Crystal & Functional & Remark & Work of interfacial separation [J m⁻²] \\
\hline
CdCl$_2$ (0001) grown on CoSn$_2$ (110), fit 4 & ML-r2SCAN+rVV10 & this method failed a lab check & 0.23 \\
YGa$_2$ (10$\bar{1}$1) grown on ZrMo$_2$ (111) & ML-r2SCAN+rVV10 & this method failed a lab check & 3.61 \\
Pd$_3$Te$_2$ (010) grown on SnO$_2$ (100), fit 2 & ML-r2SCAN+rVV10 & this method failed a lab check & 0.76 \\
hexagonal ZnS (0001)B [4H polytype] grown on BP (111)A, fit 3 & ML-r2SCAN+rVV10 & this method failed a lab check & 2.24 \\
Ag (110) grown on Ge$_2$Sb$_2$Te$_5$ (0001) & ML-r2SCAN+rVV10 & this method failed a lab check & 0.90 \\
ZrMo$_2$ (100) grown on hexagonal C (0001) & ML-r2SCAN+rVV10 & this method failed a lab check & 1.51 \\
AlN (0001)A grown on B$_4$C (010) & ML-r2SCAN+rVV10 & this method failed a lab check & 4.62 \\
Lu$_2$WO$_6$ (100) grown on Si (100) & ML-r2SCAN+rVV10 & this method failed a lab check & 1.57 \\
Fdd2 Au2O3(110) on Cmc21 Rb2Se3(010) & ML-r2SCAN+rVV10 & this method failed a lab check & 1.53 \\
BaMgF$_4$ (010) grown on BaBiO$_3$ (10$\bar{1}$) & ML-r2SCAN+rVV10 & this method failed a lab check & 0.71 \\
P-3m1 PdTe2(0001) on I-42m Zr3GeO8(001) & ML-r2SCAN+rVV10 & this method failed a lab check & 0.37 \\
Pd$_2$Ge (10$\bar{1}$0) grown on Ag$_3$AsSe$_3$ (11$\bar{2}$0) & ML-r2SCAN+rVV10 & this method failed a lab check & 1.35 \\